These calculated values have been blurred a little, so none is exact

According to approximate HSE06, the In_Hf-V_O complex in monoclinic HfO2 (P21/c) has a binding energy for In_Hf(-1) + v_O(+2) → In_Hf–v_O(+1) of 1.45 eV.